Calculated results with some random noise added

Task: estimate the approximate HSE06 result for Si on In's site next to a vacancy of P in zinc-blende InP.
Answer: charge-conserving binding energy for Si_In(+1) + v_P(+2) → Si_In–v_P(+3) -0.97 eV

Q: What does approximate HSE06 give for the B_N-C_N pair in bulk hexagonal BN (remark: B_N–C_N(+3) may not be converged; B_N(+1) may not be converged)?
A: The energy gain upon B_N(+1) + C_N(+1) + h⁺ → B_N–C_N(+3) is 2.07 eV.

Q: What does approximate HSE06 give for boron substituting for germanium next to a fluorine atom at an interstitial site in zinc-blende SiGe in F-43m (an ordered alloy) (remark: B_Ge–F_i can rearrange into a lower defect; F_i can rearrange into a lower defect)?
A: The pair binding energy (B_Ge(-1) + F_i(-1) → B_Ge–F_i(-2)) is -0.16 eV.

Task: estimate the approximate HSE06 result for the nearest-neighbour pair of H at an interstitial site and a single Al atom replacing Ti in antiferrodistortive SrTiO3 (remark: sensitive to the host's soft mode; the perfect host can distort, which the reference lacks).
Answer: binding energy of the complex formed via Al_Ti(0) + H_i(+1) → Al_Ti–H_i(+1) 0.25 eV

Task: estimate the approximate HSE06 result for the B_Al-Hf_Al complex in wurtzite AlN in P63mc.
Answer: binding energy of the complex formed via B_Al(0) + Hf_Al(-1) → B_Al–Hf_Al(-1) 1.16 eV

Q: What does approximate HSE06 give for Ge on Zr's site next to a vacancy of Zr in monoclinic ZrO2 in P21/c (remark: Ge_Zr–v_Zr(-6) may not be converged; v_Zr can rearrange into a lower defect)?
A: The energy released by the reaction Ge_Zr(-2) + v_Zr(-4) → Ge_Zr–v_Zr(-6) is -0.74 eV.

Task: estimate the approximate HSE06 result for Hf on Al's site next to Hf on Al's site in α-Al2O3 (remark: some electrons of Hf_Al–Hf_Al(-3) may be the host's own; some electrons of Hf_Al(-2) may be the host's own).
Answer: pair binding energy at total charge -3 1.8 eV

Q: What does approximate HSE06 give for the 1NN complex of a single Ta atom replacing Hf with In substituting for Hf in monoclinic HfO2 in P21/c?
A: The energy lowering upon pairing, In_Hf(-1) + Ta_Hf(-1) → In_Hf–Ta_Hf(-2) is 0.51 eV.

Q: What does approximate HSE06 give for the Be_B-V_B pair in c-BAs?
A: The binding energy associated with Be_B(-1) + v_B(-1) → Be_B–v_B(-2) is -0.04 eV.

Task: estimate the approximate HSE06 result for substitutional Zn on the In site directly beside N substituting for O in bixbyite In2O3.
Answer: pair binding energy at total charge +4 2.71 eV

Task: estimate the approximate HSE06 result for substitutional Na on the Zn site paired with a single Ag atom replacing Zn at nearest-neighbour distance in sphalerite (ZnS).
Answer: binding energy at E_F = mid-gap -0.52 eV

Task: estimate the approximate HSE06 result for a complex of lanthanum in place of one hafnium atom and yttrium substituting for zirconium in Hf0.5Zr0.5O2 in hafnia's polar orthorhombic form, with Hf and Zr in alternate (001) planes (remark: the host may rearrange around La_Hf(+1)).
Answer: charge-conserving binding energy for La_Hf(+1) + Y_Zr(-1) → La_Hf–Y_Zr(0) 0.99 eV

Task: estimate the approximate HSE06 result for the Cl_Te-V_Te complex in zinc-blende ZnTe (remark: Cl_Te–v_Te(0) can rearrange into a lower defect; the host may rearrange around Cl_Te–v_Te(0); v_Te can rearrange into a lower defect).
Answer: binding energy of the neutral pair 1.47 eV

Q: What does approximate HSE06 give for Te occupying one As site in the first coordination shell of the V_As defect in zinc-blende GaAs (remark: the host may rearrange around Te_As–v_As(0); Te_As–v_As can rearrange into a lower defect; v_As can rearrange into a lower defect)?
A: The fixed-charge binding energy for Te_As(+1) + v_As(-1) → Te_As–v_As(0) is 0.73 eV.

Task: estimate the approximate HSE06 result for Al in place of one Si atom paired with La replacing a Hf atom in hafnon (HfSiO4) (remark: Al_Si–La_Hf can rearrange into a lower defect).
Answer: binding energy (positive if they attract) (Al_Si(0) + La_Hf(0) → Al_Si–La_Hf(0)) -0.15 eV

Q: What does approximate HSE06 give for carbon on the silicon site paired with phosphorus substituting for silicon in quartz (SiO2) in P3221?
A: The binding energy for E_F pinned at the valence band's top is -0.61 eV.

Task: estimate the approximate HSE06 result for a vacancy of Ca next to interstitial F in fluorite CaF2 (remark: the host may rearrange around v_Ca–F_i(+2); the host may rearrange around v_Ca(+1); a lower state of v_Ca(+1) may be missing; the host may rearrange around F_i(+1)).
Answer: equilibrium binding energy at the host's own trapped hole's level 0.8 eV

Task: estimate the approximate HSE06 result for Ca on La's site next to Mg on Al's site in rhombohedral LaAlO3 in R-3c.
Answer: binding energy of the neutral pair 0.46 eV

Task: estimate the approximate HSE06 result for the first-neighbour pair formed by the Zn_Ga substitutional defect and the Ga monovacancy in InGaZnO4 in P2/m (an ordered alloy) (remark: Zn_Ga–v_Ga(-4) may not be converged; v_Ga can rearrange into a lower defect).
Answer: binding energy (positive if they attract) (Fermi level at the conduction band's bottom) -0.95 eV

Task: estimate the approximate HSE06 result for a complex of a vacancy on the Si site and an O interstitial in β-Si3N4 (remark: v_Si–O_i can rearrange into a lower defect; v_Si can rearrange into a lower defect).
Answer: stabilization energy of the pair in v_Si(-2) + O_i(-1) → v_Si–O_i(-3) 1.15 eV

Q: What does approximate HSE06 give for O at an interstitial site adjacent to an extra O atom between lattice sites in hexagonal La2O3 in P-3m1?
A: The energy lowering upon pairing, O_i(0) + O_i(0) → O_i–O_i(0) is -0.69 eV.

Task: estimate the approximate HSE06 result for C on O's site next to Cl on O's site in β-Ga2O3.
Answer: charge-neutral pair binding energy 0.42 eV

Task: estimate the approximate HSE06 result for a nearest-neighbor pair of a Fe_i interstitial and aluminum in place of one silicon atom in silicon.
Answer: stabilization energy of the pair in Al_Si(-1) + Fe_i(+1) + h⁺ → Al_Si–Fe_i(+1) 0.81 eV

Task: estimate the approximate HSE06 result for an indium vacancy beside tin at an indium site in CuAu-I ordered InGaAs2 in P-4m2 (an ordered alloy) (remark: Sn_In–v_In can rearrange into a lower defect; v_In can rearrange into a lower defect).
Answer: binding energy (positive if they attract) (Sn_In(+1) + v_In(-2) → Sn_In–v_In(-1)) 0.27 eV

Q: What does approximate HSE06 give for a vacant S site and P on the S sublattice side by side in molybdenite (MoS2) in P63/mmc (remark: P_S–v_S(-2) has its parts in two layers)?
A: The stabilization energy of the pair in P_S(-1) + v_S(-1) → P_S–v_S(-2) is 0.18 eV.

Task: estimate the approximate HSE06 result for the O_i defect paired with B occupying one C site at nearest-neighbour distance in 4H-SiC.
Answer: complex binding energy, B_C(0) + O_i(+1) → B_C–O_i(+1) 3.62 eV

Q: What does approximate HSE06 give for an empty N lattice site adjacent to the O_N substitutional defect in hexagonal GaN?
A: The complex binding energy, O_N(+1) + v_N(+1) → O_N–v_N(+2) is -0.41 eV.

Q: What does approximate HSE06 give for Na in place of one Zn atom next to S substituting for O in wurtzite ZnO (remark: Na_Zn–S_O(+5) can rearrange into a lower defect; the host may rearrange around Na_Zn–S_O(+5); Na_Zn–S_O(+5) may not be converged; a level of Na_Zn may be missing; the host may rearrange around S_O(+2))?
A: The stabilization energy of the pair in Na_Zn(-1) + S_O(+2) + 4 h⁺ → Na_Zn–S_O(+5) is 4.23 eV.

Q: What does approximate HSE06 give for In on Zn's site next to a vacancy of Se in zinc-blende ZnSe?
A: The binding energy (attraction positive) for In_Zn(+1) + v_Se(+2) → In_Zn–v_Se(+3) is -1.46 eV.

Task: estimate the approximate HSE06 result for Sb substituting for Sn in the first coordination shell of Nb occupying one Sn site in rutile SnO2 in P42/mnm.
Answer: binding energy with pair and constituents neutral -0.1 eV

Task: estimate the approximate HSE06 result for an empty O lattice site immediately neighbouring Sc occupying one Ce site in ceria (CeO2) (remark: a lower state of Sc_Ce–v_O(0) may be missing; a lower state of v_O(0) may be missing).
Answer: binding energy, neutral complex from neutral partners 3.23 eV

Task: estimate the approximate HSE06 result for the nearest-neighbour configuration of the Ga_Sb substitutional defect and the Ga-on-Sb substitution in zinc-blende GaSb in F-43m (remark: Ga_Sb(-1) may not be converged).
Answer: pair binding energy (Ga_Sb(-1) + Ga_Sb(-1) → Ga_Sb–Ga_Sb(-2)) 0.36 eV